To the reader: each result here is what a machine-learned model estimates the named functional would give, not a calculation or measurement. Some random noise has been added.

Modelling the Cl interstitial attached to a cluster of four Se substituted next to a vacancy in diamond-cubic germanium with ML-predicted HSE, one finds that the attachment energy (one extra neutral interstitial joining a neutral cluster, positive if bound) is 1.66 eV.
Entry for N substituting for Si paired with Be substituting for Ge in zinc blende SiGe (ordered alloy): ML-predicted HSE E_b (energy cost of separating the pair) for neutral defects = 1.7 eV.
The ML-predicted HSE value of the E$_{b}$ (positive = bound) for neutral pair from neutral constituents for Hf on Ge's site next to S on Ge's site in zinc-blende SiGe (F-43m, an ordered alloy) is 0.4 eV.
If you need the E_bind (positive if bound) for neutral pair from neutral constituents for a pair made of a W-for-Ge substitution and an As-for-Si substitution in zincblende SiGe (ordered alloy), ML-predicted HSE gives 1.46 eV.
The entry for a defect pair of an interstitial Ag atom and Nb at a substitutional site in Si (silicon) records the ML-predicted HSE pair binding energy for neutral defects (isolated defects minus complex) as about 2.6 eV.
For a defect pair of germanium-site cobalt and silicon-site barium (Co_Ge–Ba_Si) in zinc-blende Si0.5Ge0.5 (F-43m, #216, an ordered alloy), the ML-predicted HSE pairing energy for neutral pair from neutral constituents (positive if bound) is 1.6 eV.
The entry for a nearest-neighbor La<sub>Ge</sub>–Zn<sub>i</sub> pair in diamond-cubic Ge (No. 227) records the ML-predicted HSE binding energy (positive if they attract) (between neutral defects) as 2.2 eV.
In ML-predicted HSE, the binding energy (positive if they attract) (between neutral defects) associated with the Mn(i)–Zr(i) center in zinc-blende Si0.5Ge0.5 (ordered mixed crystal) is 0.9 eV.
The short answer is that the ML-predicted HSE trapping energy (energy released when the neutral cluster binds one more neutral interstitial) for a cluster of one Si substituted next to a vacancy in diamond-cubic Ge after capturing an interstitial Ta atom is about 3.62 eV.
With exchange and correlation described by ML-predicted HSE, the pairing energy (neutral defects, energy cost of separating the pair) for a La–Ga defect pair (La_Si–Ga_Si) in zincblende Si₀.₅Ge₀.₅ (compositionally ordered alloy) is 0.58 eV.
The ML-predicted HSE value of the Eb (isolated defects minus complex) for neutral defects for B at a substitutional site paired with the vanadium interstitial in silicon is about 1.75 eV.
Next is the defect in diamond-cubic Ge (Fd-3m) made by adding the Mn interstitial to a vacancy whose nearest neighbours include four Ga (remark: all defects neutral), where ML-predicted HSE puts the interstitial trapping energy at about 2.4 eV.
We report the ML-predicted HSE interstitial-to-cluster binding energy for an extra Cl atom between lattice sites attached to the MgV complex in Si (remark: all defects neutral) as 3.0 eV.
